Machine-learning estimates, not calculations

Crystal & Method & W_sep [J/m^2] \\
\hline
P63/mmc Mg(10-10) on Pnma TiB(001) & estimated r2SCAN+rVV10 & 2.8 \\